Neural-network predictions for known or invented materials.

According to ML-hybrid DFT (HSE06), Y₃SbSe₆ in Cmc2₁, No. 36 has a high-frequency dielectric constant ε_∞ of 8.
At the ML-r²SCAN+rVV10 level, a-Si-Se-S-Sb (37 at.% Se, 11 at.% S and 10 at.% Sb, balance Si) (remark: a learned potential made the glass) shows a formation energy per atom (E_form) of -0.2 eV per atom.